Neural-network predictions for possibly hypothetical materials.

Calculations on ClCsLi2O17U4 in P1, #1 with ML-r2SCAN+SOC yield a linear-in-k valence-band spin-splitting parameter of 0.120 eV Å.